Estimated by a model fitted to DFT

estimated r2SCAN+rVV10 run on Fe3Al2Si4(010)/Al(111) finished: work of separation = 2.37 J/m²
estimated r2SCAN+rVV10 run on MgBr2(0001)/RbLaS2(10-14) finished: work of separation = 0.23 J/m²
estimated r2SCAN+rVV10 run on Ti5Se4(110)/GaAs(110) (remark: this method failed a lab check: work of separation) finished: work of separation = 0.59 J/m²
estimated r2SCAN+rVV10 run on CoSi2(111)/Bi2Ru2O7(111) finished: work of separation = 3.07 J/m²
estimated r2SCAN+rVV10 run on Pd(111) on VSi-ended V3Si(001) (A15 structure) (remark: this method has passed no lab check, and failed one on pairs that react) finished: work of separation = 4.95 J/m²
estimated r2SCAN+rVV10 run on R-3c LaCuO3(11-20) on C2/m Sr2Ru3O10(10-1) finished: work of separation = 1.11 J/m²
estimated r2SCAN+rVV10 run on LaPt2(110)/K(110) finished: work of separation = 0.87 J/m²
estimated r2SCAN+rVV10 run on Pd4Se(001)/ZrSe3(101) (remark: this method failed a lab check: work of separation) finished: work of separation = 1.78 J/m²
estimated r2SCAN+rVV10 run on Li(111)/Ni3Si(110) finished: work of separation = 2.72 J/m²
estimated r2SCAN+rVV10 run on KLaO2(10-14)/RbAlF4(001) finished: work of separation = 0.31 J/m²
estimated r2SCAN+rVV10 run on Li(110) on a rock salt-type MgO(110) substrate (remark: this method failed a lab check: a work of adhesion's change between two substrates) finished: work of separation = 1.91 J/m²
estimated r2SCAN+rVV10 run on NbIr(101)/cubic CdSe(110) (remark: this method failed a lab check: work of separation) finished: work of separation = 1.74 J/m²